Machine-learning estimates (not simulated directly).

Calculations on GaY2N3 [Cm] with ML-r²SCAN yield a maximum k_t² of 4.10 %.